| compound | space group | theory | K0 [GPa] |
|---|---|---|---|
| BaPd₃O₇ | R3̄ | ML-r²SCAN+rVV10 | 84 |
| Ta₃V₁₁Ni₃Ge₂N₃ | P3̄m1 | ML-DFT (PBEsol) | 242 |
| BaSrMgGe2O7 | P21 | ML-DFT (r2SCAN) | 75 |
| K₂In₂As₃ | P2₁/c | ML-r²SCAN+rVV10 | 29.4 |